Learned estimates of DFT results for real and hypothetical materials

ML-r2SCAN+D3 run on amorphous Sb48Se52 (remark: a learned potential made the glass) finished: predicted energy gap excluding band tails = 1.27 eV
ML-r2SCAN+rVV10 run on Cs6OCl4 (11-20) (R-3c) finished: surface energy = 0.22 J/m2
ML-HSE06 run on AgAsO2F2 (Cmmm), fluorine vacancy (remark: further charges may be stable) finished: acceptor ionization energy (-1/0) = 1.04 eV
ML-r2SCAN run on NbWMo4 (111) (Cmmm) finished: surface energy = 3.28 J/m2
ML-r2SCAN+rVV10 run on Ca2ZrS4 (P2_1/m), at 300 kelvin finished: monoisotopic lattice thermal conductivity = 2.18 W/m-K
ML-r2SCAN run on Ba2Nb2O7 (Cc) finished: shear modulus μ = 50 GPa
ML-r2SCAN run on NaCuSbO4 (C2/m) finished: hole mass = 7.9 mₑ
ML-r2SCAN+rVV10 run on amorphous Zr/Hf-doped SiO2 (19 cation % Zr and 4 cation % Hf) (remark: a learned potential made the glass) finished: modulus of elasticity = 68 GPa